Estimates, from a fitted model

For each compound: ML-estimated volume per atom [Å³/atom]; ML-estimated Young modulus [GPa]; ML-estimated Vickers hardness [HV]; ML-estimated bulk modulus K [GPa]
H₄BaC₂SeO₃F, 12.58 29.8 180 23.4
TmPH₅C₅ClO, 12.72 23.9 200 19.9
CsTiAs₂O₇, 15.44 99 504 60
Cs2Gd2Sn3O10, 14.93 167 747 127
Eu₂B₃Au, 16.84 135 800 91
CaCr10O15, 9.88 263 2100 216
Imm2 BaF₅FeH₄O₂, 11.33 46.5 200 39.3
SrH₈C₅Br₂N₃, 13.38 19.5 140 13.6
LiNbBi₂O₆, 13.17 105 450 77
K8BeMoO8, 18.65 36.4 210 36.1
TaSiAs₀.₁₈P₀.₈₂, 15.19 279 1000 186
YTi₃VO₁₀, 11.48 169 900 162
SrMnNO₄, 13.30 68 260 63
ScGe₀.₉P₀.₁Ru, 16.03 218 900 159
Er2NiCl8, 25.1 30.1 150 20.6
C3H4N3RhS, 12.70 19.2 210 13.0